Surrogate-model predictions for materials that may not exist:

Q: What does ML-HSE06 hybrid DFT give for the Co<sub>2</sub>VSbO<sub>6</sub>(10-1) surface (P2<sub>1</sub>/c) (from the bulk band edges)?
A: The ionization potential is 6.57 eV.